Estimated by a model fitted to DFT

| Compound | Space group | Case | Method | Remark | (0/1-) acceptor level below the conduction band [eV] |
|---|---|---|---|---|---|
| monoclinic HfO₂ | P2₁/c | Hf-site Li neighboring a Hf vacancy (Li_Hf–V_Hf) | ML-estimated HSE | shallow levels aren't counted | 4.62 |